Estimates from a network trained on simulations for possibly hypothetical materials:

ML-PBEsol predicts that Ba3SbP2Ir3 (P-1) has a bulk modulus K of 78 GPa. ML-r²SCAN+rVV10 gives La2Hf2As2P (I4/mmm) a plasma frequency of 3.29 eV. ML-r²SCAN+rVV10 gives I-42m Cu2CdGeTe4(001) on R-3m MgCN2(01-12) (remark: this method failed a lab check) a work of interfacial separation of 0.35 J/m2. ML-HSE06 predicts that the CuFeMn2O6(010) surface (Pmc2_1) (from the bulk band edges) has an E_vac − E_VBM of 6.89 eV. ML-HSE06 predicts that Ca3F7 (C2/m) has an estimated band gap of 3.06 eV. ML-r²SCAN+rVV10 predicts that the MoTe2 monolayer/Sn(101) interface has an unrelaxed work of adhesion of 0.40 J/m2. ML-r²SCAN+rVV10 gives the YCuSe2(100) surface (P2_1/c) an E_vac − E_VBM of 5.39 eV. ML-r2SCAN gives the Sr6Fe2N3(11-20) surface (R3m) a work function Φ of 2.60 eV. ML-r2SCAN gives amorphous Ni49Fe43P8 (remark: a learned potential made the glass) a formation energy of -0.04 eV/atom. ML-r2SCAN predicts that La2SnTe (P4/nmm) has a formation energy from the elements of -1.42 eV/atom. ML-r2SCAN gives La4Zn3 (I-43d) a bulk modulus K of 40.3 GPa. ML-r²SCAN with HSE06 band edges predicts that the Ga vacancy (V_Ga) in Ca3Mg9Al6Ga2N16 (P31c) (in the growth that favours it most) (remark: further charges may be stable) has a ΔHf (EF = E_VBM + Eg/2) of 4.78 eV.